Properties predicted by machine learning for possibly hypothetical materials (not calculations).

Ag2HfSe3 (P21/c), (010) surface | ML-DFT (r2SCAN) | γ_surf: 0.33 J m⁻²
CuO4Rh2 (Fd-3m), (3 1 1)-oriented surface | ML-DFT (r2SCAN) | γ_surf: 1.44 J m⁻²
AgW7Se16 (Cm), (110) surface | ML-r2SCAN+rVV10 | γ_surf: 0.82 J m⁻²
Ag2F12Hg3Pd (Pccn), (0 1 1)-oriented surface | ML-r2SCAN+rVV10 | γ_surf: 0.49 J m⁻²
Al4Cu16Ga4ScZn7 (P4/mmm), (2 0 1)-oriented surface | ML-DFT (r2SCAN) | γ_surf: 1.31 J m⁻²
CrO6U (P2_1), (0 1 0)-oriented surface | ML-DFT (r2SCAN) | γ_surf: 0.26 J m⁻²
Ag3Ni10Tc7 (P-3m1), (21-30)-oriented surface | ML-DFT (r2SCAN) | γ_surf: 2.11 J m⁻²
Tl2MnAs4O8 (P-1), (10-2) surface | ML-r2SCAN+rVV10 | γ_surf: 0.27 J m⁻²
Ti3BiN (Pm-3m), (100) surface | ML-DFT (r2SCAN) | γ_surf: 1.04 J m⁻²
As2SeTe2 (R-3m), (0001)-oriented surface | ML-r2SCAN+D4 | γ_surf: 0.14 J m⁻²
Ba6Ru2ON6 (R-3), (01-12) surface | ML-DFT (r2SCAN) | γ_surf: 0.55 J m⁻²
Fe2ScTe3 (R3m), (0001)-oriented surface | ML-DFT (r2SCAN) | γ_surf: 0.08 J m⁻²